Approximate values from a learned model for possibly hypothetical materials (not simulated directly)

Compound & Method & Remark & Metal gate effective work function [eV] \\
\hline
NbGa/amorphous ZrO2 interface & ML-r2SCAN & a learned potential made the glass; this method failed a lab check & 4.07 \\